Calculated results with some random noise added

| compound | symmetry | system | method | remark | result |
|---|---|---|---|---|---|
| α-Al2O3 | - | vacancy of Al next to interstitial H | approximate HSE06 | the host may rearrange around v_Al–H_i(-4); v_Al–H_i(-4) may not be converged | ε(-2/-4) above the valence band maximum 6.76 eV |
| HfO2 | Pca21 | substitutional F on the O sublattice next to Zr on the Hf site | approximate HSE06 | - | +1/0 ionization level above the VBM 5.15 eV |
| beta-Ga2O3 | - | nearest-neighbor pair of a vacant O site and Li at a Ga site | approximate HSE06 | - | location of ε(0/-2) above the valence band edge 3.32 eV |
| beta-Si3N4 | - | O atom occupying a N site beside substitutional C on the N sublattice | approximate HSE06 | - | +2/+1 ionization level above the VBM 0.18 eV |